Rough figures, taken from calculations and perturbed at random

α-Al2O3 (R-3c), C on O's site next to Zr on Al's site; approximate HSE06; binding energy (positive if they attract) (C_O(+2) + Zr_Al(+1) → C_O–Zr_Al(+3)) -0.57 eV
diamond cubic Si (Fd-3m), B_Si-C_i pair; approximate HSE06; binding energy evaluated at the valence band's top 1.86 eV
Hf0.5Zr0.5O2 in hafnia's polar orthorhombic form, with Hf and Zr in alternate (001) planes, first-neighbour pair formed by the V_Zr defect and F at a site normally held by O; approximate HSE06 (remark: F_O–v_Zr(+1) can rearrange into a lower defect; the host may rearrange around F_O–v_Zr(+1); F_O–v_Zr can rearrange into a lower defect; v_Zr(0) can rearrange into a lower defect; the host may rearrange around v_Zr(0); v_Zr can rearrange into a lower defect); pair binding energy at total charge +1 0.67 eV
4H-silicon carbide (P63mc), vanadium incorporated on the silicon sublattice paired with a hydrogen interstitial defect; approximate HSE06; E_bind (energy released on pairing) for vanadium_Si^{+} + H_i^{+} -> (vanadium_Si-H_i)^{2+} 0.57 eV
bulk 2H-WSe2, Cl_Se-Re_W complex; approximate HSE06 (remark: the donor level of Re_W is probably too deep); association energy for Cl_Se(+1) + Re_W(+1) → Cl_Se–Re_W(+2) -0.86 eV
crystalline InGaZnO4, with Ga and Zn ordered in rows, Sn substituting for In directly beside the Ga vacancy; approximate HSE06 (remark: the host may rearrange around v_Ga(0); v_Ga can rearrange into a lower defect); neutral complex dissociation energy 0.97 eV
alpha-quartz SiO2 (P3221), nearest-neighbor pair of a Na atom at an interstitial site and a C atom occupying a Si site; approximate HSE06 (remark: C_Si–Na_i can rearrange into a lower defect); binding energy, neutral complex from neutral partners 1.95 eV
monoclinic ZrO2 (P21/c), vacancy of O next to interstitial H; approximate HSE06; binding energy (Fermi level at the conduction band's bottom) 0.62 eV
molybdenite (MoS2) (P63/mmc), C_S-Re_Mo complex; approximate HSE06 (remark: the donor level of Re_Mo is probably too deep); binding energy (Fermi level at mid-gap) 0.49 eV
anatase TiO2 (I41/amd), nearest-neighbour configuration of the Ti vacancy and the V_O defect; approximate HSE06 (remark: the host may rearrange around v_O–v_Ti(0); the host may rearrange around v_Ti(0)); E_B (neutral) 4.52 eV
monoclinic HfO2, first-neighbour pair formed by a vacancy left by a missing O atom and one Nb atom in place of a host Hf atom; approximate HSE06; binding energy (positive if they attract) (Nb_Hf(-1) + v_O(0) → Nb_Hf–v_O(-1)) 0.1 eV
wurtzite GaN (P63mc), Mn_Ga-V_N pair; approximate HSE06; binding energy with the Fermi level at the conduction band's bottom 1.31 eV
hafnon, HfSiO4, first-neighbour pair formed by P substituting for Si and Si on the Hf sublattice; approximate HSE06; energy released by the reaction P_Si(+1) + Si_Hf(-1) → P_Si–Si_Hf(0) 0.92 eV
bixbyite In2O3 (Ia-3), gallium on the indium site beside gallium replacing an indium atom; approximate HSE06; binding energy for E_F pinned at the conduction band's bottom 0.08 eV
zinc-blende GaAs, nearest-neighbor pair of a H interstitial and Zn replacing a Ga atom; approximate HSE06; binding energy (positive if they attract) (between neutral defects) 2.06 eV
CuAu-I ordered InGaAs2 (P-4m2), single Si atom replacing Ga in the first coordination shell of interstitial H, an ordered alloy; approximate HSE06 (remark: Si_Ga–H_i(+2) can rearrange into a lower defect); charge-conserving binding energy for Si_Ga(+1) + H_i(+1) → Si_Ga–H_i(+2) 0.13 eV
hexagonal La2O3, Hf atom occupying a La site next to a missing O atom; approximate HSE06; binding energy at E_F = the conduction band's bottom 0.8 eV
zinc-blende GaSb (F-43m), first-neighbour pair formed by substitutional Te on the Sb site and a vacancy on the Ga sublattice; approximate HSE06; neutral binding energy 1.61 eV
diamond-cubic Ge (Fd-3m), S replacing a Ge atom beside B substituting for Ge; approximate HSE06; binding energy when E_F lies at the conduction band's bottom -0.22 eV
zinc-blende InP, P_In substitutional defect and the N_P substitutional defect on neighbouring sites; approximate HSE06; binding energy with the Fermi level at the valence band's top -0.16 eV
B4 ZnO, Cu on Zn's site next to N on O's site; approximate HSE06; pair binding energy at total charge +2 1.14 eV
beta-Ga2O3 (C2/m), 1NN complex of F on the O sublattice with substitutional N on the O site; approximate HSE06 (remark: F_O–N_O(+4) may not be converged); binding energy at E_F = the host's own trapped hole's level -1.92 eV
cuprite Cu2O, O monovacancy and Zn occupying one Cu site on neighbouring sites; approximate HSE06; binding energy for Zn_Cu(-1) + v_O(0) → Zn_Cu–v_O(-1) -0.02 eV
bixbyite Y2O3, Hf-on-Y substitution immediately neighbouring F on the O sublattice; approximate HSE06; energy released by the reaction F_O(+1) + Hf_Y(+1) → F_O–Hf_Y(+2) -0.45 eV